crystalline Ir3Hf on amorphous HfO2 by ML-r²SCAN (remark: a learned potential made the glass) → work of adhesion W$_{ad}$ for rigid separation 3.33 J m-2
Al$_{2}$O$_{3}$ with a Pd$_{3}$Zr metal gate by ML-r²SCAN (remark: a learned potential made the glass) → work of adhesion W$_{ad}$ for rigid separation 1.59 J m-2
HfO$_{2}$ with a crystalline MoTaN$_{2}$ metal gate, with 7 interfacial O atoms per nm² by ML-r²SCAN (remark: a learned potential made the glass) → work of adhesion W$_{ad}$ for rigid separation 4.23 J m-2
SiO$_{2}$ with a Be$_{3}$Pb metal gate by ML-r²SCAN (remark: a learned potential made the glass) → work of adhesion W$_{ad}$ for rigid separation 0.63 J m-2
Al$_{2}$O$_{3}$ with a crystalline Sc metal gate by ML-r²SCAN (remark: a learned potential made the glass) → work of adhesion W$_{ad}$ for rigid separation 4.69 J m-2
Y3Ga on amorphous ZrO2 by ML-r²SCAN (remark: a learned potential made the glass) → work of adhesion W$_{ad}$ for rigid separation 4.41 J m-2
crystalline PdW on amorphous HfO2 with 4.5 O/nm² between them by ML-r²SCAN (remark: a learned potential made the glass) → work of adhesion W$_{ad}$ for rigid separation 2.69 J m-2
Al$_{2}$O$_{3}$ with a crystalline Ag$_{3}$Ni metal gate by ML-r²SCAN (remark: a learned potential made the glass) → work of adhesion W$_{ad}$ for rigid separation 0.74 J m-2
HfO$_{2}$ with a crystalline Mo$_{3}$AlN$_{4}$ metal gate by ML-r²SCAN (remark: a learned potential made the glass) → work of adhesion W$_{ad}$ for rigid separation 2.44 J m-2
Ru3Hf on amorphous ZrO2 by ML-r²SCAN (remark: a learned potential made the glass) → work of adhesion W$_{ad}$ for rigid separation 3.05 J m-2
MgCr on amorphous HfO2 by ML-r²SCAN (remark: a learned potential made the glass) → work of adhesion W$_{ad}$ for rigid separation 1.96 J m-2
Al$_{2}$O$_{3}$ with a largely disordered Pb$_{3}$Zr metal gate, with 7 interfacial O atoms per nm² by ML-r²SCAN (remark: a learned potential made the glass) → work of adhesion W$_{ad}$ for rigid separation 3.02 J m-2
Al$_{2}$O$_{3}$ with a crystalline ZrC metal gate by ML-r²SCAN (remark: a learned potential made the glass) → work of adhesion W$_{ad}$ for rigid separation 1.63 J m-2
Mn3Os on amorphous ZrO2 by ML-r²SCAN (remark: a learned potential made the glass) → work of adhesion W$_{ad}$ for rigid separation 2.78 J m-2
Al$_{2}$O$_{3}$ with a NiSi metal gate, with 4.5 interfacial O atoms per nm² by ML-r²SCAN (remark: a learned potential made the glass) → work of adhesion W$_{ad}$ for rigid separation 2.71 J m-2
ZrO$_{2}$ with a Ru$_{3}$Pd metal gate by ML-r²SCAN (remark: a learned potential made the glass) → work of adhesion W$_{ad}$ for rigid separation 1.66 J m-2
Al$_{2}$O$_{3}$ with a largely disordered WY metal gate by ML-r²SCAN (remark: a learned potential made the glass) → work of adhesion W$_{ad}$ for rigid separation 4.21 J m-2
SiO$_{2}$ with a BiCa metal gate by ML-r²SCAN (remark: a learned potential made the glass) → work of adhesion W$_{ad}$ for rigid separation 1.22 J m-2
ZrO$_{2}$ with a crystalline MoZrC$_{2}$ metal gate by ML-r²SCAN (remark: a learned potential made the glass) → work of adhesion W$_{ad}$ for rigid separation 1.95 J m-2
crystalline Ta3ZrN4 on amorphous ZrO2 with 7 O/nm² between them by ML-r²SCAN (remark: a learned potential made the glass) → work of adhesion W$_{ad}$ for rigid separation 4.57 J m-2
crystalline Ag3Re on amorphous Al2O3 by ML-r²SCAN (remark: a learned potential made the glass) → work of adhesion W$_{ad}$ for rigid separation 0.79 J m-2
Al$_{2}$O$_{3}$ with a Si$_{3}$Ir metal gate, with 2 interfacial O atoms per nm² by ML-r²SCAN (remark: a learned potential made the glass) → work of adhesion W$_{ad}$ for rigid separation 2.27 J m-2
HfO$_{2}$ with a crystalline W$_{3}$TiN$_{4}$ metal gate by ML-r²SCAN (remark: a learned potential made the glass) → work of adhesion W$_{ad}$ for rigid separation 2.39 J m-2
Al$_{2}$O$_{3}$ with a crystalline Au$_{3}$Ni metal gate by ML-r²SCAN (remark: a learned potential made the glass) → work of adhesion W$_{ad}$ for rigid separation 0.72 J m-2
SiO$_{2}$ with a crystalline WAlC$_{2}$ metal gate by ML-r²SCAN (remark: a learned potential made the glass) → work of adhesion W$_{ad}$ for rigid separation 0.99 J m-2
HfO$_{2}$ with a Be$_{3}$Mo metal gate by ML-r²SCAN (remark: a learned potential made the glass) → work of adhesion W$_{ad}$ for rigid separation 3.28 J m-2
SiO$_{2}$ with a Pt$_{3}$Ga metal gate by ML-r²SCAN (remark: a learned potential made the glass) → work of adhesion W$_{ad}$ for rigid separation 0.30 J m-2
ZrO$_{2}$ with a BiY metal gate by ML-r²SCAN (remark: a learned potential made the glass) → work of adhesion W$_{ad}$ for rigid separation 2.07 J m-2
PtTa on amorphous SiO2 by ML-r²SCAN (remark: a learned potential made the glass) → work of adhesion W$_{ad}$ for rigid separation 1.35 J m-2
Al$_{2}$O$_{3}$ with a MgTi metal gate by ML-r²SCAN (remark: a learned potential made the glass) → work of adhesion W$_{ad}$ for rigid separation 1.92 J m-2
HfO$_{2}$ with a crystalline Hf$_{3}$WC$_{4}$ metal gate by ML-r²SCAN (remark: a learned potential made the glass) → work of adhesion W$_{ad}$ for rigid separation 2.05 J m-2
SiO$_{2}$ with a crystalline HfN metal gate by ML-r²SCAN (remark: a learned potential made the glass) → work of adhesion W$_{ad}$ for rigid separation 0.72 J m-2